Machine-learning estimates, not calculations

wurtzite ZnO, nearest-neighbor pair of a P atom occupying an O site and substitutional Na on the Zn sublattice by ML-estimated HSE06 (remark: shallow levels aren't counted) -> transition level above valence band (+6/+5) 0.07 eV
zircon, ZrSiO4, complex of indium at a zirconium site and the silicon vacancy by estimated HSE06 (remark: shallow levels aren't counted) -> energy of the +1/0 transition above the valence band top 0.46 eV
silicon, Ni atom at an interstitial site beside K in place of one Si atom by surrogate HSE06 (remark: shallow levels aren't counted) -> (0/-1) level measured from the valence band maximum 0.73 eV
monoclinic HfO2, beryllium on the hafnium site beside aluminum in place of one hafnium atom by estimated HSE06 (remark: shallow levels aren't counted) -> ε(+1/0) above the valence band maximum 0.61 eV
diamond-cubic Ge in Fd-3m, substitutional Zn on the Ge site paired with Ga on the Ge sublattice at nearest-neighbour distance by ML-predicted HSE06 (remark: shallow levels aren't counted) -> transition level above valence band (-1/-2) 0.27 eV
2H-WSe2, Na atom at an interstitial site beside a Mn_W substitution by estimated HSE06 (remark: shallow levels aren't counted) -> transition level above valence band (+2/+1) 0.14 eV
bixbyite In2O3, Ca occupying one In site as a nearest neighbour of substitutional Sc on the In site by ML-predicted HSE06 (remark: shallow levels aren't counted) -> energy of the +1/0 transition above the valence band top 0.48 eV
rhombohedral perovskite LaAlO3, Ta at a site normally held by La and a single La vacancy side by side by surrogate HSE06 (remark: shallow levels aren't counted) -> 0/-1 charge-state transition energy above the VBM 0.62 eV
alpha-quartz SiO2, Ba at a site normally held by Si directly beside Ge at a site normally held by Si by ML-HSE06 (remark: shallow levels aren't counted) -> transition level above valence band (+1/0) 1.25 eV
rutile SnO2, Hf on Sn's site next to Sr on Sn's site by estimated HSE06 (remark: shallow levels aren't counted) -> thermodynamic charge transition level (-1/-2) from the valence band 1.39 eV
fluorite CaF2, Cu substituting for Ca directly beside Be substituting for Ca by estimated HSE06 (remark: shallow levels aren't counted) -> transition level above valence band (-1/-3) 8.63 eV
rutile TiO2 in P42/mnm, Cl_O-Nb_Ti pair by ML-HSE06 (remark: shallow levels aren't counted) -> position of the +2/+1 level above the VBM 3.08 eV
cubic Sc2O3 in Ia-3, extra, interstitial C atom beside a missing O atom by ML-HSE06 (remark: shallow levels aren't counted) -> E(0/-1) − E_VBM 4.38 eV
rutile GeO2 in P42/mnm, substitutional Be on the Ge sublattice next to Zr at a Ge site by ML-HSE06 (remark: shallow levels aren't counted) -> (0/-1) level measured from the valence band maximum 0.93 eV
wurtzite BeO, Na at a Be site paired with P at a Be site by estimated HSE06 (remark: shallow levels aren't counted) -> energy of the +2/0 transition above the valence band top 3.84 eV
bulk 2H-MoS2, Na on Mo's site next to interstitial Cu by ML-estimated HSE06 (remark: shallow levels aren't counted) -> -1/-2 level, VBM-referenced 0.6 eV
monoclinic ZrO2, nearest-neighbor pair of Mo on the Zr site and Cd on the Zr site by surrogate HSE06 (remark: shallow levels aren't counted) -> position of the 0/-1 level above the VBM 3.18 eV
wurtzite GaN, nearest-neighbor pair of interstitial beryllium and a missing gallium atom by ML-HSE06 (remark: shallow levels aren't counted) -> +1/0 ionization level above the VBM 0.61 eV
HfZrO4 in Pc, C_O substitutional defect and the Cu-on-Hf substitution on neighbouring sites, an ordered alloy by surrogate HSE06 (remark: shallow levels aren't counted) -> transition level above valence band (-1/-3) 3.91 eV
4H-SiC in P63mc, Te on C's site next to interstitial Cr by ML-estimated HSE06 (remark: shallow levels aren't counted) -> (0/-1) level measured from the valence band maximum 3.06 eV
HfSiO4 in I41/amd, Fe_Si substitution beside a Cl atom occupying an O site by surrogate HSE06 (remark: shallow levels aren't counted) -> ε(+2/+1) − E_V 0.65 eV
beta-Si3N4, Se on N's site next to Zr on Si's site by surrogate HSE06 (remark: shallow levels aren't counted) -> (-2/-3) level measured from the valence band maximum 5.6 eV
β-Ga2O3, phosphorus atom occupying a gallium site next to tin in place of one gallium atom by ML-estimated HSE06 (remark: shallow levels aren't counted) -> (+3/+1) level measured from the valence band maximum 3.27 eV
CuAu-I ordered InGaAs2, S on As's site next to Ti on In's site, an ordered alloy by ML-predicted HSE06 (remark: shallow levels aren't counted) -> thermodynamic charge transition level (+2/0) from the valence band 0.52 eV